# Output of a DFT surrogate for materials that may not exist (not calculations)

1. Au₂Rb₄O (I4/mmm): ML-r²SCAN+SOC spin-splitting energy ΔE (CB) 0.0 meV